# ML estimates for possibly hypothetical materials (not simulated directly)

We ran ML-r2SCAN+U+rVV10 on Mn2WO5 in C2/c (temperature: 300 K) and found that its lattice thermal conductivity (c) is 3.28 W/(m K).

We ran ML-r2SCAN on Sc2SnO4F2 in Pnma and found that its highest longitudinal phonon frequency at gamma is 793 cm-1.